Rough figures, taken from calculations and perturbed at random.

Density functional theory with approximate DFT-HSE06 puts the highest saddle-point energy for solute jumps for Y migration by the vacancy mechanism in SnO2 (P42/mnm, rutile, on Sn's site, paired with a vacancy of Sn, charge -5) (remark: r2SCAN's barrier changed by -0.40 eV from the smaller supercell to the larger, so it may not be converged in the cell's size; The guest and the vacancy have formal charges of one sign, so they may repel, and be kept together only by the definition) at about 1.76 eV.
The segregation energy E_seg from the bulk that approximate r2SCAN (VASP, relaxed, k points: 4, spin orbit: False) assigns to the In-doped a-Ti0.50Si0.50/Si contact (sample 3, dopant on Si site 1 in plane 3, with 4 Si neighbors) is -1.4 eV.
Modelling a silicon-for-aluminum substitution neighboring a lanthanum-for-aluminum substitution in α-Al2O3 (No. 167) with approximate DFT-HSE06, one finds that the pairing energy for neutral defects (positive means attraction) is about 0.27 eV.
Approximate PBE0 | an interstitial hydrogen atom neighboring a fluorine-for-oxygen substitution in MgO (No. 225) | pairing energy for F(O)^+ + H(i)^- → (F(O)–H(i))^0 (positive means attraction) | 1.78 eV
Q: What is the approximate DFT-r2SCAN dopant segregation energy (interface minus Si bulk) for S in place of Ge or Si at the interface of Si0.5Ge0.5 on Si(110) (1.19×10¹⁴ per cm²) (remark: the alloy is an ordered stand-in)? A: about 0.01 eV.
In the approximate DFT-r2SCAN description of AlN on (0001) GaN with As substitution for N at the interface (2.85 x 10^14 cm^-2), the energy of segregation to the interface from within AlN is about -1.60 eV.
The table lists the approximate DFT-r2SCAN relative energy of the most stable configuration found at 3.23 Å separation (q = -3, closest pair set to zero) for a vacancy on the gallium sublattice neighboring a phosphorus-for-nitrogen substitution in wurtzite GaN (remark: P_N–v_Ga can rearrange into a lower defect) as about 0.76 eV.
The approximate DFT-r2SCAN value of the energy of segregation to the interface from within Si0.5Ge0.5 for Si0.5Ge0.5 on (110) Si with S substitution for either Ge or Si at the interface (1.19 x 10^14 cm^-2) (remark: the alloy is an ordered stand-in) is about 0.09 eV.
According to approximate DFT-r2SCAN, the average segregation energy per defect for a Σ27(115) grain boundary in Ir with P at interstitial site 1 and H at interstitial site 3 equals about -1.90 eV.
In the case of a bilayer with W0.5Mo0.5Te2 on top of indium monoselenide (remark: this method failed a lab check: barrier for holes), the valence band step from Mo0.5W0.5Te2 to InSe from approximate r2SCAN+rVV10 with HSE06 band edges is -1.71 eV.
With the approximate DFT-r2SCAN functional, the (+/2+) level relative to the valence band maximum for an interstitial nitrogen atom neighboring a titanium-for-hafnium substitution in monoclinic HfO2 (remark: Ti_Hf–N_i can rearrange into a lower defect) works out to 1.2 eV.
